Crystal & Symmetry & Method & Electron effective mass m* [m0] \\
\hline
cesium thallium iodide Cs3TlI4 & R3, #146 & ML-r2SCAN+rVV10 & 0.98 \\
potassium copper gold arsenide K4CuAuAs2 & C2/m, #12 & ML-r2SCAN+rVV10 & 0.38 \\
Ag2F6H10Li14 & P-1, #2 & ML-r2SCAN+rVV10 & 0.76 \\
C12H18N2Zn & P-1 & ML-r2SCAN+rVV10 & 5.8 \\